Rough figures, taken from calculations and perturbed at random

crystal, space group, system, method, result
sapphire (Al2O3), -, Ca_Al-Zn_Al, approximate HSE06 hybrid DFT, binding energy of the complex for Ca_Al^{-1} + Zn_Al^{-1} ⇌ (Ca_Al-Zn_Al)^{-2} (isolated defects minus complex) 0.02 eV
m-HfO2, -, Mg_Hf-Nb_Hf, approximate HSE06 hybrid DFT, binding energy of the complex for Mg_Hf^{-2} + Nb_Hf^{-1} ⇌ (Mg_Hf-Nb_Hf)^{-3} (isolated defects minus complex) -0.28 eV
wurtzite GaN, -, Li_Ga-S_N, approximate HSE06 hybrid DFT, binding energy of the complex for Li_Ga^{0} + S_N^{+1} ⇌ (Li_Ga-S_N)^{+1} (isolated defects minus complex) 0.99 eV
4H-CSi, "P6_3mc, #186", O_C-O_C, approximate HSE06 hybrid DFT, binding energy of the complex for neutral pair from neutral constituents (isolated defects minus complex) 1.34 eV